crystal	method	interface energy [J/m²]
Pd2Ge on diamond(001)	ML-r2SCAN meta-GGA	4.74